Q: What does ML-DFT-r2SCAN give for titanium containing dissolved arsenic at 650 kelvin?
A: The free energy of grain boundary segregation is -0.5 eV.